Surrogate-model predictions

film of Zr2InN(10-10) on RbO(011)
functional: ML-estimated r²SCAN+rVV10
remark: this method failed a lab check: work of separation
work of separation: 0.36 J m-2

film of NdPt2(110) on CuAlSe2(110)
functional: ML-estimated r²SCAN+rVV10
remark: this method failed a lab check: work of separation
work of separation: 1.69 J m-2

film of ScB12(111) on Rh(111)
functional: ML-estimated r²SCAN+rVV10
work of separation: 5.91 J m-2

film of ThTe(110) on NaBr(100)
functional: ML-estimated r²SCAN+rVV10
remark: this method failed a lab check: work of separation
work of separation: 0.43 J m-2

film of YGa2(10-11) on PtCoO2(01-12)
functional: ML-estimated r²SCAN+rVV10
work of separation: 2.38 J m-2

Al3Sc(111) on Li2SiO3(100)
functional: ML-estimated r²SCAN+rVV10
remark: this method failed a lab check: a work of adhesion's change between two substrates
work of separation: 0.67 J m-2

film of PtGe2(110) on LaCd(100)
functional: ML-estimated r²SCAN+rVV10
work of separation: 3.02 J m-2

Re(0001) on YAlO3(100)
functional: ML-estimated r²SCAN+rVV10
remark: this method failed a lab check: a work of adhesion's change between two substrates
work of separation: 1.6 J m-2

film of Ta2C(0001) on Ag2BaS2(0001)
functional: ML-estimated r²SCAN+rVV10
remark: this method failed a lab check: work of separation
work of separation: 2.12 J m-2

Ir(111) on YPO4(100) (zircon structure)
functional: ML-estimated r²SCAN+rVV10
remark: this method failed a lab check: a work of adhesion's change between two substrates
work of separation: 0.84 J m-2

Sr(111) on VN(001)
functional: ML-estimated r²SCAN+rVV10
remark: this method has passed no lab check, and failed one on pairs that react
work of separation: 1.32 J m-2

film of CoGa(110) on SrGa4O7(001)
functional: ML-estimated r²SCAN+rVV10
remark: this method failed a lab check: work of separation
work of separation: 1.38 J m-2

P4/nmm AgLaOS(001) on P-4m2 AlInAs2(112) [zincblende (110)]
functional: ML-estimated r²SCAN+rVV10
work of separation: 0.97 J m-2

Fm-3m PtSn2(111) on Fm-3m Pt(111)
functional: ML-estimated r²SCAN+rVV10
work of separation: 2.64 J m-2

film of Pt(111) on AuSn(10-10)
functional: ML-estimated r²SCAN+rVV10
work of separation: 2.47 J m-2

film of V3S(110) on NbP(001)
functional: ML-estimated r²SCAN+rVV10
work of separation: 3.81 J m-2

I4/mmm In(101) on Fd-3m LaMg2(111)
functional: ML-estimated r²SCAN+rVV10
work of separation: 2.27 J m-2

La(001) on TiC(110)
functional: ML-estimated r²SCAN+rVV10
remark: this method has passed no lab check, and failed one on pairs that react
work of separation: 3.29 J m-2

P63/mcm Ta5N6(10-10) on P-31m SrSb2O6(10-12)
functional: ML-estimated r²SCAN+rVV10
remark: this method failed a lab check: work of separation
work of separation: 2.98 J m-2

film of Ti2C(100) on MgRh2O4(100)
functional: ML-estimated r²SCAN+rVV10
remark: this method failed a lab check: work of separation
work of separation: 6.3 J m-2

P63/mmc Pt2B(0001) on Imma BaAg2(121)
functional: ML-estimated r²SCAN+rVV10
work of separation: 2.39 J m-2

film of IrGe(011) on Sb2Te(0001)
functional: ML-estimated r²SCAN+rVV10
work of separation: 1.09 J m-2

film of NbB2(10-11) on YGa2(10-11)
functional: ML-estimated r²SCAN+rVV10
work of separation: 2.16 J m-2

Fddd TiSi2(001) on P63/mmc C(0001)
functional: ML-estimated r²SCAN+rVV10
work of separation: 0.38 J m-2